A fitted model's guesses for real and hypothetical materials (not first-principles results)

With ML-r²SCAN+rVV10, we obtain for strontium oxide (100) (Fm-3m) deposited on Rb2PtS2(001) (Immm) a shortest interatomic distance across the interface of 2.81 angstrom.